Sb6MnSi2S14 in P-1, triclinic / ML-r²SCAN / energy separation to the next conduction band of the same spin 0.1 eV
InPVO6 in C2/c, monoclinic / ML-r2SCAN+U / energy separation to the next conduction band of the same spin 0.0 eV
BaMnP2O8 in C2/m, monoclinic / ML-r2SCAN+U / energy separation to the next conduction band of the same spin 0.1 eV
KCe3Tl2Se6O24 in Pm / ML-r2SCAN+U / energy separation to the next conduction band of the same spin 0.0 eV
MnAl2Sb2(PO4)6 in R-3, rhombohedral / ML-r2SCAN+U / energy separation to the next conduction band of the same spin 0.4 eV
Cs4La2CrSO8F6 in Pc, monoclinic / ML-r2SCAN+U / energy separation to the next conduction band of the same spin 0.0 eV
Ba2GeIrO6 in R-3m, rhombohedral / ML-r²SCAN / energy separation to the next conduction band of the same spin 0.8 eV
Mn7O2(PO6)(PO4) in I-42m, tetragonal / ML-r2SCAN+U / energy separation to the next conduction band of the same spin 1.2 eV
CdCr(VO4)2 in C2/m, monoclinic / ML-r2SCAN+U / energy separation to the next conduction band of the same spin 1.4 eV
C8H12CuN4O6Bi2 in P2_1/c, monoclinic / ML-r2SCAN+rVV10 / energy separation to the next conduction band of the same spin 0.0 eV
RaZn2(O2)(VO4)2 in C2/c, monoclinic / ML-r²SCAN / energy separation to the next conduction band of the same spin 0.0 eV
Cu(NO3)2 in Cmc21 / ML-r²SCAN / energy separation to the next conduction band of the same spin 0.0 eV
strontium manganese fluoride (SrMnF6) in R-3m, rhombohedral / ML-r²SCAN / energy separation to the next conduction band of the same spin 0.0 eV
iron titanium niobium oxide (FeTi3Nb2O12) in Pmna, orthorhombic / ML-r2SCAN+U / energy separation to the next conduction band of the same spin 0.0 eV
BiFe2SbO6 in R3, rhombohedral / ML-r2SCAN+U / energy separation to the next conduction band of the same spin 0.3 eV
cesium copper magnesium bromide (Cs3CuMg2Br9) in C2/m, monoclinic / ML-r²SCAN / energy separation to the next conduction band of the same spin 3.3 eV